# Approximate values from a learned model for known or invented materials (not simulated directly)

Antisite calcium on the bismuth sublattice in CaBi$_2$O$_4$ (space group Pnma) was studied in ML-HSE06 (remark: further charges may be stable), where its charge-state transition level (0/+1) referenced to the VBM equals 0.44 eV.
Hydrogen in an interstitial position in Sc$_2$S$_3$ (space group Fddd) was studied in ML-HSE06 (remark: further charges may be stable), where its charge-state transition level (0/+1) referenced to the VBM equals 1.97 eV.
amorphous Ti70Si25Al5 oxide was studied in ML-r2SCAN (remark: a learned potential made the glass), where its estimated gap with tail states equals 2.90 eV.
Within ML-r2SCAN, BaDyCuS$_3$(130) (space group Cmcm) (remark: 4f levels left out) is found to have an ionization potential (IP) of 4.04 eV.
Within ML-r2SCAN, Rb9Na3Ca2Cl16 (space group P21) is found to have a bulk modulus of 18.0 GPa.
Ge$_6$Fe (space group P2$_1$2$_1$2$_1$) was studied in ML-r2SCAN, where its room-temperature resistivity equals 76 μΩ·cm.
Within an ML model of a dielectric-dependent hybrid with spin–orbit coupling, an AgNbO$_3$/LaGaO$_3$ heterostructure (substrate: K$_{0.5}$Ag$_{0.5}$Ta$_{0.75}$Sb$_{0.25}$O$_3$(001)) (remark: this method failed a lab check) is found to have a hole barrier from AgNbO$_3$ into LaGaO$_3$ of 0.84 eV.
Within ML-r2SCAN+rVV10, amorphous Ba35Hf33Nb32 oxide (remark: a learned potential made the glass) is found to have a mass per unit volume of 6.09 g/cm3.
Cd3Hf on amorphous ZrO2 was studied in ML-r2SCAN (remark: a learned potential made the glass; this method failed a lab check), where its WF_eff equals 3.72 eV.
Within ML-r2SCAN with HSE06's shift, amorphous Si51Ga49 oxynitride with 64% N (remark: a learned potential made the glass; this method failed a lab check) is found to have an estimated E$_g$ (Tauc) of 3.75 eV.
Within ML-r2SCAN, Re$_6$OsPt (space group P$\bar{6}$m2) is found to have an estimated band gap of 0.00 eV.
Mg$_5$Ag$_6$In(112) (space group Immm) was studied in ML-r2SCAN, where its work function Φ equals 4.10 eV.